ML estimates for materials that may not exist (not simulated directly):

With ML-r2SCAN meta-GGA, we obtain for LiMn4Bi3H24Ir4(0001) surface (space group P3m1) a surface energy σ of 0.18 J m⁻².
With ML-r²SCAN+rVV10, we obtain for the (211) surface of ScHf3O4 (space group Pm-3m) a surface energy σ of 1.36 J m⁻².